Estimates, from a fitted model

# ML-estimated static relative permittivity; ML-estimated formation enthalpy [eV/atom]; ML-estimated volume per atom V₀ [Å^3]
K2MnO3: 8.9 -1.90 15.4
Ba4Sb2CO9: 13.1 -2.47 18.2
YTiNbO6 (Pnma): 29.6 -3.36 12.0
Hg0.6Mn0.4CdTe2: 12.6 -0.40 32
B2Pb2O7: 11.9 -1.68 11.9
Li3TaB0.0722Au0.0038O4.115: 15.2 -2.75 9.4
Co0.34Zn0.66Fe2O4: 15.5 -1.71 10.6
Ba6Cu2NiO9: 17.1 -2.28 17.2